Values estimated by a neural network for real and hypothetical materials (not first-principles results)

According to ML-r²SCAN+rVV10, non-crystalline Ge₇As₅Sb₄₀Se₄₈ (at.%) (remark: a learned potential made the glass) has a formation energy of -0.11 eV/atom.
At the ML-HSE06 hybrid DFT level, FrNiP₃O₉ (Imm2) shows a predicted band gap of 6.08 eV.